Rough figures, taken from calculations and perturbed at random.

The metastable (2+/+) double donor level above the valence band obtained with approximate HSE06 hybrid DFT for N(C)-P(Si) in 4H-SiC is 1.66 eV.
The approximate HSE06 hybrid DFT metastable (6+/5+) transition level above the valence band for N(O) in anatase (TiO₂) is about 1.0 eV.
For a system consisting of F(O)-V(O) in tetragonal GeO₂, the approximate HSE06 hybrid DFT metastable (2+/+) double donor level above the valence band is about 1.6 eV.
For Mg(Si)-O(N) in beta-Si₃N₄ (remark: the host may rearrange around Mg_Si–O_N(-3)), we find the approximate HSE06 hybrid DFT metastable (2−/3−) triple acceptor level above the valence band to be about 4.93 eV.
The approximate r2SCAN meta-GGA functional places the metastable (5+/4+) transition level above the valence band for N(O)-V(O) in MgO (remark: N_O–v_O(+5) may not be converged) at about -0.90 eV.
Q: What is the approximate HSE06 hybrid DFT metastable (0/−) acceptor level above the valence band for N(O)-N(O) in cubic Sc₂O₃? A: about 3.14 eV.
In the case of N(O)-Y(Zr) in monoclinic ZrO₂, the metastable (0/−) acceptor level above the valence band from approximate r2SCAN meta-GGA is 1.34 eV.
For a system consisting of Al(Hf)-Ta(Hf) in HfO₂ (Pca2₁, orthorhombic) (remark: some electrons of Al_Hf–Ta_Hf(-8) may be the host's own; Al_Hf–Ta_Hf(-8) may not be converged), the approximate HSE06 hybrid DFT metastable (7−/8−) transition level above the valence band is 5.7 eV.
The approximate r2SCAN meta-GGA data give the metastable (3+/2+) triple donor level above the valence band for Mo on In's site next to a vacancy of In in bixbyite In2O3 (Ia-3) (remark: the host may rearrange around Mo_In–v_In(+3)) as 1.15 eV.
The approximate HSE06 hybrid DFT metastable (8+/7+) transition level above the valence band for C(O)-V(O) in ordered Hf₀.₅Zr₀.₅O₂ (Pc, monoclinic, long-range-ordered alloy) (remark: the host may rearrange around C_O–v_O(+8); C_O–v_O(+8) may not be converged) is 3.47 eV.
